{"compound": "β-Al₁.₅Ga₀.₅O₃/β-Al₁.₂₅Ga₀.₇₅O₃ heterojunction (substrate: β-Al₀.₇₅In₀.₅Ga₀.₇₅O₃(010))", "method": "an ML model of a dielectric-dependent hybrid + spin-orbit coupling", "remark": "this method failed a lab check", "VBO (first layer relative to the second layer) [eV]": -0.07}
{"compound": "Ca₅Sb₃/Si(001) interface", "method": "ML-r2SCAN with HSE06 band edges", "remark": "this method failed a lab check", "electron Schottky barrier [eV]": 0.28}
{"compound": "Fd-3m Mg2GeO4(110) on Fm-3m BaO(100)", "method": "ML-r2SCAN+rVV10 with HSE06 band edges", "VBO (film relative to the substrate) [eV]": -2.77}
{"compound": "TiRe₃N₆", "space_group": "P6₃/mcm, no. 193", "method": "ML-r²SCAN", "shear modulus [GPa]": 146}
{"compound": "cubic VN(100) on top of orthorhombic ScAlN₂(100) [wurtzite (11-20)]", "method": "ML-r2SCAN+rVV10 with HSE06 band edges", "remark": "this method failed a lab check", "electron Schottky barrier [eV]": 2.03}
{"compound": "BaZr₀.₂₅Ti₀.₇₅O₃/La₀.₅Y₀.₅Sc₀.₅In₀.₅O₃ heterojunction (substrate: Y₀.₅Bi₀.₅ScO₃(001))", "method": "an ML model of a dielectric-dependent hybrid + spin-orbit coupling", "remark": "this method failed a lab check", "CBO (second layer relative to the first layer) [eV]": 2.95}
{"compound": "Y₂₁Hf₈InN₄", "space_group": "Amm2, no. 38", "method": "ML-r2SCAN+D4", "shear modulus [GPa]": 39.7}
{"compound": "Na solute in Mo at 600 K", "method": "ML-r²SCAN", "intergranular segregation free energy [eV]": -1.15}
{"compound": "Cr5Sn10Te11", "space_group": "I-4", "method": "ML-HSE06", "estimated energy band gap [eV]": 0.00}
{"compound": "Zn₀.₅Cd₀.₅Te/In₀.₅Al₀.₁₈₇₅Ga₀.₃₁₂₅As heterojunction (substrate: In₀.₈₂Al₀.₁₈As(001))", "method": "ML-HSE06 + spin-orbit coupling", "remark": "this method failed a lab check", "CBO (second layer relative to the first layer) [eV]": -0.94}
{"compound": "trigonal SiO₂(10-10) on tetragonal CaO₂(001)", "method": "ML-r2SCAN+rVV10", "remark": "this method failed a lab check", "W_sep [J m-2]": 1.92}
{"compound": "CuCrO₂", "space_group": "P6₃mc, no. 186", "method": "ML-r2SCAN+rVV10, with HSE06's ε∞", "static k value": 8.9}